Machine-learning estimates, not calculations

compound & space group & system & functional & binding energy (positive if they attract) (H_i(-1) + Li_i(+1) → H_i–Li_i(0)) [eV] \\
\hline
4H-SiC & P63mc & interstitial H next to interstitial Li & surrogate HSE06 & 1.2 \\